Approximate values: calculated results with some random noise added.

The approximate r²SCAN prediction for the migration barrier in all three dimensions of Ru migration by the interstitial mechanism in Ge (Fd-3m, diamond-cubic, charge 0, unpaired electrons: 2) is about 1.10 eV.
The lowest energy found at a separation of 4.49 Å relative to the nearest-neighbor pair (charge state -2) that approximate r²SCAN assigns to a C–Sn defect pair (C_O–Sn_Hf) in monoclinic HfO2 (P2_1/c) is 0.79 eV.
For migration of the Cl_O–V_O pair in hexagonal La2O3 (P-3m1, charge state +3) (remark: The guest and the vacancy have formal charges of one sign, so they may repel, and be kept together only by the definition; In r2SCAN a form with the empty site further from the guest, or the host further rearranged, lies up to 0.2 eV below the lowest compact form), we find the approximate r²SCAN upper limit on E_mig for 3D diffusion to be about 3.18 eV.
Approximate r²SCAN lowest energy found at a separation of 3.23 Å relative to the nearest-neighbor pair (charge state +1) for an In–O defect pair (In_Ga–O_N) in wurtzite GaN: about 0.20 eV.
Question: For the Al0.9375Ga0.0625As0.8125P0.1875–In0.25Ga0.75As0.5P0.5 heterointerface grown on GaAs(001), what is the CBO (In0.25Ga0.75As0.5P0.5 − Al0.9375Ga0.0625As0.8125P0.1875) in approximate HSE06 + spin-orbit coupling? Answer: -0.22 eV.
Here the ΔE_seg per defect for the Σ11(113) Ir GB in a 2-fold simulation cell with solute N inserted into interstitial void 1 is given by approximate r²SCAN (VASP, on a learned potential's structure, cutoff ev: 450, mesh ang: 32) as 0.31 eV.
The approximate r²SCAN number for the association energy for W_In^{••} + H_i^{•} -> (W_In–H_i)^{•••} (isolated defects minus complex) of a W–H defect pair (W_In–H_i) in indium gallium zinc oxide (InGaZnO4) (P2/m, ordered mixed crystal) is -0.63 eV.
For the separation work of Pm-3m K3AuO(100) on I-42m Cu2ZnGeS4(001), approximate r²SCAN+rVV10 yields about 0.1 J/m².
